Estimates, from a fitted model

Columns: ML-estimated linear thermal expansion coefficient [ppm/°C]; ML-estimated thermal conductivity [W/(m K)]
BeSi2Sm6 (P-62m, hexagonal) = 12 1.83
Ba2DyNbO2.4Te3.6 = 16 1.04
O4PSn = 13 3.50
AlGd3O6 = 9 3.06
ClHo3O4 (Cmcm, orthorhombic) = 10 4.52
C13N2 = 8 86
Zn0.3Mg0.7B2MoO7 = 9 3.14
Bi2SeO6 = 11 1.50
Br6Cs2Pb = 40 0.424
Ba3As2 = 17 0.89
Ga0.95Bi0.05 = 19 25.9
Li0.96Co0.04Ge2N3 = 6.5 18.7
Be13Er (Fm-3c, cubic) = 9 49.9
TiC0.03N0.97 = 9 60
O8RbW2Y = 10 2.81
Br3NaZn = 31 0.66
Mg2.99Y0.01Sb1.57Bi0.43 = 21 1.27
Fe2N0.6383Si0.0197C0.262 = 17 5.8
ErF4Rb = 18 2.17
Be2O5Pb3 = 16 2.55
NiO4Tm2 = 11 3.15
MnO3Pb (C2/c, monoclinic) = 9 2.10
LuFe0.77Mn0.23O3 = 8 3.79
Co3Ga10 = 14 8.0